formula  space group  functional  ρ_calc [g/cc]
lutetium indium gallium antimonide Lu2InGa3Sb12  Pm  ML-r²SCAN+rVV10  6.71